Surrogate-model predictions

compound	symmetry	system	method	remark	result
beta-Ga2O3	C2/m	P_Ga substitutional defect adjacent to Y substituting for Ga	ML-predicted HSE06	shallow levels aren't counted	thermodynamic +2/0 level above the valence band 3.63 eV
HfZrO4	Pc	Ag on Zr's site next to C on Hf's site, an ordered alloy	estimated HSE06	shallow levels aren't counted	ε(0/-1) referenced to the valence band edge 1.11 eV